{"compound": "Fe-Zn compound Fe₃Zn", "space_group": "No. 194", "system": "(10-10) facet", "method": "ML-BEEF-vdW, on RPBE's structures", "E_ads(O) from BEEF-vdW [eV]": -0.6}